Estimates, from a fitted model

# ML-estimated band gap [electronvolts]; ML-estimated thermal conductivity λ [W/(m K)]; ML-estimated modulus of compression [gigapascals]; ML-estimated Debye temperature θ_D [kelvins]; ML-estimated melting point [kelvin]
Cs<sub>3</sub>Ba<sub>5</sub>Dy<sub>4</sub>P<sub>3</sub>O<sub>20</sub> | 5.42, 1.2, 81, 310, 1836
Cs2AgBi0.36Sb0.64Br6 | 2.14, 0.34, 22.8, 140, 807
CdSe<sub>0.19</sub>Te<sub>0.81</sub> | 1.41, 2.3, 43.5, 160, 1342
CsTi<sub>0.3</sub>W<sub>1.7</sub>O<sub>6</sub> (cesium titanium tungsten oxide) | 3.31, 1.4, 75, 290, 1305
Al<sub>0.9</sub>Ga<sub>0.1</sub>Sb<sub>0.04</sub>P<sub>0.96</sub> | 2.20, 17, 86, 490, 1942
BaH<sub>2</sub>N<sub>2</sub>O<sub>7</sub> | 4.51, 1.3, 27.7, 260, 630
Zn0.75Mg0.25Bi38O58 | 3.01, 1.1, 60, 230, 1137
Sr0.6Ba1.4CoRuO6 | 0.80, 1.8, 115, 360, 1601
Fe0.92Ga0.08Cl2 | 3.77, 2.0, 24.4, 220, 866
S<sub>2</sub>TlYb | 1.73, 1.4, 50, 190, 1443
Na<sub>2</sub>LaZn<sub>3</sub>AgP<sub>4</sub> | 1.10, 1.5, 56, 310, 1369
BaLi<sub>2</sub>Ge<sub>0.8</sub>Si<sub>0.2</sub>Se<sub>4</sub> | 2.52, 1.3, 35.8, 230, 1228
AgAl0.8Ga0.2Te2 | 1.97, 0.9, 43.1, 180, 1080
KB5Pb0.9Ba0.1O9 | 3.09, 2.5, 42.1, 380, 1072
VPW<sub>5</sub>O<sub>17</sub> | 1.35, 3.1, 115, 390, 1428
Ca<sub>12</sub>Sm<sub>6</sub>SnSe<sub>23</sub> (calcium samarium tin selenide) | 2.08, 1.1, 49.7, 250, 1631
Zn0.3Sr0.7Se | 2.85, 1.3, 47.0, 240, 1553
Sr6B0.1Ga0.9N5 | 1.33, 2.0, 65, 300, 1473
LiC<sub>2</sub>N<sub>3</sub> | 5.27, 8, 32.3, 460, 641
Ag<sub>2</sub>HgCa<sub>3</sub>Ga<sub>2</sub>S<sub>8</sub> | 2.48, 0.60, 53, 240, 1253
C<sub>16</sub>H<sub>22</sub>Br<sub>6</sub>F<sub>2</sub>O<sub>2</sub>Sn | 2.79, 1.5, 9.8, 190, 412
Ba3InSe6Sm | 2.23, 0.55, 42.0, 200, 1514
LiLu<sub>2</sub>TaO<sub>6</sub> (lithium lutetium tantalum oxide) | 4.87, 2.8, 131, 390, 2216
TiNi<sub>0.8</sub>Co<sub>0.2</sub>W<sub>0.028</sub>O<sub>3</sub> (#148) | 2.26, 3.5, 191, 590, 1789